crystal & space group & system & method & remark & result \\
\hline
monoclinic Ca$_{3}$CdCoO$_{6}$ & C2/c & - & ML-r2SCAN+U & - & m$_{e}$* 10 mₑ \\
triclinic Rb$_{3}$LiWO$_{5}$ & P$\bar{1}$ & - & ML-DFT (r2SCAN) & - & low-frequency dielectric constant 8 \\
tetragonal CuMgInTe$_{3}$ & P$\bar{4}$ & - & ML-r2SCAN+rVV10 & without LO-TO splitting & maximum zone-center phonon frequency (no LO-TO splitting) 265 1/cm \\
non-crystalline Zn-P-Al-O (cation ratio Zn:P:Al = 81:12:7) & - & - & ML-r2SCAN+rVV10 & a learned potential made the glass & energy of formation from the elements -1.9 eV atom⁻¹ \\
orthorhombic CsCu$_{2}$VSe$_{4}$ & Ama2 & - & ML-DFT (r2SCAN) & without LO-TO splitting & maximum zone-center phonon frequency (no LO-TO splitting) 374 1/cm \\
monoclinic PbZnB$_{2}$O$_{5}$ & C2 & - & ML-DFT (r2SCAN) & without LO-TO splitting & maximum zone-center phonon frequency (no LO-TO splitting) 1351 1/cm \\
SrSnO$_{3}$–LaGa$_{x}$Sc$_{1-x}$O$_{3}$ (x = 0.25) heterointerface, coherently strained to (001)-oriented Ba$_{0.5}$Sr$_{0.5}$TiO$_{3}$ & - & - & an ML model of a dielectric-dependent hybrid+SOC & this method failed a lab check & conduction band offset (second layer relative to the first layer) 2.6 eV \\
triclinic SrLa$_{5}$BiSe$_{7}$ & P1 & H in an interstitial position ($\mathrm{H_{i}}$), growth conditions giving the lowest defect formation energy & ML-r2SCAN+rVV10 with HSE06 band edges & further charges may be stable & defect formation enthalpy with the Fermi energy at midgap 1.2 eV \\